# Surrogate-model predictions for known or invented materials

Crystal; Space group; Case; Functional; Remark; Result
In0.875Ga0.125As0.3125P0.6875/Hg0.25Zn0.4375Cd0.3125S on In0.375Ga0.625As(001); -; -; ML-HSE06 + SOC; this method failed a lab check; conduction band discontinuity ΔEc (positive if higher in Hg0.25Zn0.4375Cd0.3125S) -0.1 eV
film of Tb (0001) (P63/mmc) on CaMg2N2 (0001) (P-3m1); -; -; ML-r2SCAN+rVV10; this method failed a lab check; ideal work of separation 1.4 J m-2
AlGeP; P3m1; Al_Ge + Ge_Al antisite pair, charge: 0; ML-r²SCAN; -; formation energy of a pair of neighbouring anti-site defects 1.3 eV
C7H4P3OTl; P-1; -; ML-HSE06; -; estimated band gap 3.3 eV
interface of ZnS1−xSex (x = 0.6875) with InxGa1−xP (x = 0.375), strained to GaAs (001); -; -; ML-HSE06 + SOC; this method failed a lab check; valence band discontinuity ΔEv (positive if higher in ZnS0.3125Se0.6875) -0.5 eV
melt-quenched amorphous Si–Te–Se (19 at.% Si, 30 at.% Te and 51 at.% Se); -; -; ML-r2SCAN+rVV10; a learned potential made the glass; formation energy per atom (E_form) -0.2 eV per atom
Ca2HgCd2Se5; I-4m2; -; ML-r²SCAN; -; electronic part of the relative permittivity at the r²SCAN level 5.8
Sr(NH3)2I2; C2/m; (100) surface; ML-r2SCAN+rVV10; -; valence band maximum below the vacuum level 6.1 eV
Y3ThN4; Cmmm; neutral vacant N site (Va_N), N-rich conditions; ML-r²SCAN; -; formation enthalpy 4.3 eV
Pd4CdP2(211) surface; P42/mnm; -; ML-r²SCAN; -; surface formation energy 0.9 J m-2
ScIn2N3; Cmc21; -; ML-r²SCAN; -; bulk modulus 141 GPa
AlN (0001)–Y interface; -; -; ML-r²SCAN; -; interface energy per unit area 0.2 J m-2
ordered ZrGe1.5Si0.5; C2221; neutral vacant Si site (Va_Si), Si-rich conditions; ML-r²SCAN; -; formation enthalpy 1.7 eV
TiCr4Al; F-43m; -; ML-r²SCAN; -; ħω_p 4.2 eV
polar orthorhombic hafnia-structured HfO2 (100) with an Al3Sc (111) overlayer; -; -; ML-r2SCAN+rVV10; this method failed a lab check; ideal work of separation 1.4 J m-2
Sr2ZnN; Cmcm; Zn_Sr + Sr_Zn antisite pair, charge: 0; ML-r²SCAN; -; formation energy of a pair of neighbouring anti-site defects 2.7 eV
BaCa2NiSi2O8; P-3; -; ML-r²SCAN; -; ε(0) 12
Sr2Se3; R-3m; -; ML-r2SCAN+D4; -; E_f -1.8 eV per atom
As; R-3m; dilute-limit Pt incorporation; ML-r2SCAN+rVV10; -; heat of solution with respect to the pure elemental solute 0.0 eV
a-Ba0.7Si0.3O1.3/GaN interface; -; -; ML-r2SCAN with hybrid band edges; "a learned potential made the glass; this method failed a lab check"; ΔEc (Ba0.7Si0.3O1.3 relative to GaN) 1.7 eV
PbWO4 (001) with an Ag (001) overlayer; -; -; ML-r2SCAN+rVV10; this method failed a lab check; ideal work of separation 0.6 J m-2
I41/amd Sn(100) on I-42d CaGeN2(110); -; -; ML-r2SCAN+rVV10 with HSE06 band edges; this method failed a lab check; electron Schottky barrier 2.2 eV
Ba2MoN3(111) surface; P-1; from the bulk band edges; ML-r²SCAN; -; valence band maximum below the vacuum level 1.9 eV
interface of In0.25Al0.4375Ga0.3125N with GaN, strained to ZnO (0001); -; -; ML-HSE06 + SOC; this method failed a lab check; conduction band discontinuity ΔEc (positive if higher in GaN) 0.1 eV
YPt2In; Pmma; -; ML-r²SCAN; -; bulk modulus 122 GPa
PrPt8O7; Cmmm; migration of the O vacancy, path: the easiest; ML-r2SCAN on a learned potential's paths; -; migration energy barrier 1.9 eV
Si31C33(11-20) surface; P3m1; -; ML-r²SCAN; -; surface formation energy 3.1 J m-2
melt-quenched amorphous AlSiBaOx (Al:Si:Ba = 87:9:4); -; -; ML-r2SCAN with HSE06's shift; "a learned potential made the glass; this method failed a lab check"; estimated band gap energy by the Tauc method 5.8 eV
Ga2AlTe3; C2/m; -; ML-r²SCAN; -; effective mass (holes) 0.7 m_0
a-La2Sr2O5/Si interface; -; -; ML-r2SCAN with hybrid band edges; "a learned potential made the glass; this method failed a lab check"; ΔEc (La2Sr2O5 relative to Si) 1.2 eV
Ti2O2S; C2/m; -; ML-PBEsol; -; E_f -2.5 eV per atom
amorphous Zr52W22Sr26; -; -; ML-r²SCAN; "a learned potential made the glass; the modulus is about 15% above a fully relaxed glass's"; Young's modulus E 40 GPa